# Approximate values from a learned model (not first-principles results)

Calculations on orthorhombic Cu2 Ge9 Sc3 (Immm, No. 71) with ML-DFT (r2SCAN) yield an interband contribution to ε_2 at 1.25 eV of 45.2.
With ML-DFT (r2SCAN), we obtain for Nb2Co4Zn3 (P-3m1) an interband contribution to ε_2 at 1.25 eV of 28.1.
Calculations on Mn2ZrSe6 (P-3m1) with ML-r²SCAN+rVV10 yield an interband contribution to ε_2 at 1.25 eV of 15.1.
Calculations on orthorhombic La1 Zn3 (Cmcm, No. 63) with ML-DFT (r2SCAN) yield an interband contribution to ε_2 at 1.25 eV of 32.6.
Calculations on CaPd4AuSn2 (R-3m) with ML-DFT (r2SCAN) yield an interband contribution to ε_2 at 1.25 eV of 11.8.
Calculations on orthorhombic Al1 Au4 Ba2 Si3 (Pmmm, No. 47) with ML-DFT (r2SCAN) yield an interband contribution to ε_2 at 1.25 eV of 17.2.
With ML-DFT (r2SCAN), we obtain for orthorhombic Co1 In1 S1 (Pmn2_1, No. 31) an interband contribution to ε_2 at 1.25 eV of 20.3.
With ML-r²SCAN+rVV10, we obtain for trigonal Co1 Sb2 Ti1 Zn1 (P3m1, No. 156) an interband contribution to ε_2 at 1.25 eV of 19.6.
With ML-DFT (r2SCAN), we obtain for tetragonal Al1 Pd3 Sc4 (P4/mmm, No. 123) an interband contribution to ε_2 at 1.25 eV of 15.0.
Calculations on Ba2Pt3AuSi4 (Pc) with ML-DFT (r2SCAN) yield an interband contribution to ε_2 at 1.25 eV of 26.3.
Calculations on Mg6In5Si (P2/m) with ML-DFT (r2SCAN) yield an interband contribution to ε_2 at 1.25 eV of 23.0.
With ML-DFT (r2SCAN), we obtain for monoclinic Au1 Mn1 Ta4 (C2/m, No. 12) an interband contribution to ε_2 at 1.25 eV of 38.7.